Rough figures, taken from calculations and perturbed at random

## monoclinic HfO2, strontium–vacancy pair moving on the hafnium sublattice, net charge -6
approximate r2SCAN results
remark: The guest and the vacancy have formal charges of one sign, so they may repel, and be kept together only by the definition
energy barrier for migration within the (1 0 0) plane: 2.81 eV